# Machine-learning estimates (not first-principles results)

compound	space group	case	method	result
hexagonal Nb$_{20}$Ga$_2$Si$_7$Ag$_{28}$Sn$_7$H$_4$	P$\bar{6}$m2	(10$\bar{1}$1) surface	ML-DFT (r2SCAN)	specific surface energy 1.41 J/m^2
cubic Sr$_2$CdCrO$_6$	Fm$\bar{3}$m	(210) surface	ML-DFT (r2SCAN)	E$_{vac}$ − E$_{VBM}$ 5.26 eV
Ca6N3ClF2	P-1	-	ML-r2SCAN0	predicted bandgap 4.12 eV
SrSnO$_3$(001) covered by Rh(111)	-	-	ML-r2SCAN+rVV10 with HSE06 band edges	Schottky barrier Φ$_n$ 0.62 eV
monoclinic C$_4$H$_{10}$BrNO	P2$_1$/c	(Br_O + O_Br) defect complex, charge: 0	ML-r2SCAN+rVV10	E$_f$ (close antisite pair) 2.96 eV
trigonal BaTiWO$_6$	P$\bar{3}$1c	-	ML-DFT (r2SCAN)	average electron effective mass 3.3 mₑ
orthorhombic Ba$_4$GePtO$_8$	Pna2$_1$	-	ML-r2SCAN+rVV10	predicted bandgap 2.22 eV
orthorhombic Sc$_6$SiTe$_2$	Pnma	-	ML-DFT (r2SCAN)	formation enthalpy -0.87 eV atom⁻¹